Estimates from a network trained on simulations for real and hypothetical materials:

Formula	Functional	φBn [eV]
Pd(111) deposited on BaSO4(001) (baryte structure)	ML-r²SCAN+rVV10 with HSE06 band edges	4.71
Sn(100) deposited on C(001) (diamond structure)	ML-r²SCAN+rVV10 with HSE06 band edges	4.43
Y(0001) deposited on ZrO2-terminated BaZrO3(001) (cubic perovskite structure)	ML-r²SCAN+rVV10 with HSE06 band edges	0.30
Zn(0001) deposited on GaN(11−20) (wurtzite structure)	ML-r²SCAN+rVV10 with HSE06 band edges	1.09
Sn(100) deposited on YF3(001) (β-YF3 structure)	ML-r²SCAN+rVV10 with HSE06 band edges	4.36
CuZn(110) deposited on Y2SiO5(001) (X2 oxyorthosilicate structure)	ML-r²SCAN+rVV10 with HSE06 band edges	3.22
Rh(001) deposited on C(110) (diamond structure)	ML-r²SCAN+rVV10 with HSE06 band edges	4.10
Ag(111) deposited on LiGaO2(100) (β-NaFeO2 structure)	ML-r²SCAN+rVV10 with HSE06 band edges	2.13
Hf(0001) on NaCl(110) (rock salt structure)	ML-r²SCAN+rVV10 with HSE06 band edges	1.52
La(111) deposited on KCl(001) (rock salt structure)	ML-r²SCAN+rVV10 with HSE06 band edges	1.37
Au(111) deposited on Sr2TiO4(001) (K2NiF4 structure)	ML-r²SCAN+rVV10 with HSE06 band edges	2.09
Bi(0001) deposited on ScPO4(100) (zircon structure)	ML-r²SCAN+rVV10 with HSE06 band edges	1.91
Re(0001) deposited on CaF2(111) (fluorite structure)	ML-r²SCAN+rVV10 with HSE06 band edges	3.70
Pb(001) deposited on CaTiO3(001) (orthorhombic perovskite structure)	ML-r²SCAN+rVV10 with HSE06 band edges	0.31
Pd(111) deposited on SiC(11−20) (4H structure)	ML-r²SCAN+rVV10 with HSE06 band edges	1.77
Cd(0001) deposited on MgF2(101) (rutile structure)	ML-r²SCAN+rVV10 with HSE06 band edges	2.63
Sb(0001) deposited on BaSO4(100) (baryte structure)	ML-r²SCAN+rVV10 with HSE06 band edges	3.53
Nb(110) deposited on Li2SiO3(100) (lithium metasilicate structure)	ML-r²SCAN+rVV10 with HSE06 band edges	2.08
Na(110) deposited on Hf-terminated SrHfO3(101) (orthorhombic perovskite structure)	ML-r²SCAN+rVV10 with HSE06 band edges	1.03
Au(111) deposited on ThO2(110) (fluorite structure)	ML-r²SCAN+rVV10 with HSE06 band edges	4.31
W(110) deposited on YPO4(100) (zircon structure)	ML-r²SCAN+rVV10 with HSE06 band edges	3.44
Pd(001) deposited on YVO4(100) (zircon structure)	ML-r²SCAN+rVV10 with HSE06 band edges	0.75
CuPd(110) deposited on WO3(010) (monoclinic tungsten trioxide structure)	ML-r²SCAN+rVV10 with HSE06 band edges	0.07
CuPd(110) deposited on YF3(001) (β-YF3 structure)	ML-r²SCAN+rVV10 with HSE06 band edges	4.82
Nb(110) on BN(110) (zinc blende structure)	ML-r²SCAN+rVV10 with HSE06 band edges	3.22
Pt3Sn(111) deposited on NaCl(110) (rock salt structure)	ML-r²SCAN+rVV10 with HSE06 band edges	3.39
Rh(111) on SrSnO3(001) (orthorhombic perovskite structure)	ML-r²SCAN+rVV10 with HSE06 band edges	0.62
Os(0001) deposited on SrF2(111) (fluorite structure)	ML-r²SCAN+rVV10 with HSE06 band edges	3.80
Ni(111) on CaTiO3(100) (orthorhombic perovskite structure)	ML-r²SCAN+rVV10 with HSE06 band edges	0.24
Pt(111) on Y2Si2O7(110) (thortveitite structure)	ML-r²SCAN+rVV10 with HSE06 band edges	3.32
Zn(0001) on CaWO4(112) (scheelite structure)	ML-r²SCAN+rVV10 with HSE06 band edges	1.18
Bi(0001) deposited on MgF2(100) (rutile structure)	ML-r²SCAN+rVV10 with HSE06 band edges	2.29